Estimated by a model fitted to DFT

Q: What does surrogate HSE06 give for Se on the Ge site beside S in place of one Si atom in SiGe, ordered as zinc blende (the real alloy is random)?
A: The binding energy at E_F = the conduction band's bottom is 1.61 eV.

Q: What does ML-estimated HSE06 give for interstitial K adjacent to C substituting for O in HfZrO4 [Pc] (an ordered alloy)?
A: The energy gain upon C_O(-2) + K_i(+1) → C_O–K_i(-1) is 0.56 eV.